A fitted model's guesses for materials that may not exist (not first-principles results):

We ran ML-r²SCAN with hybrid band edges on amorphous B2Ca2O5 on a SiGe substrate (remark: a learned potential made the glass; this method failed a lab check) and found that its electron barrier is 2.67 eV.

We ran ML-r²SCAN+rVV10 on Sr2In2V (C2/c, monoclinic) and found that its bulk modulus is 37.5 GPa.

We ran ML-r²SCAN on Rb3ScNb3Al3O14 (P-3m1, trigonal) and found that its electronic permittivity is 3.54.

When ScAl7Ga2Ag8O19 (P1, triclinic) is calculated with ML-r²SCAN, the electron effective mass is 0.47 m_e.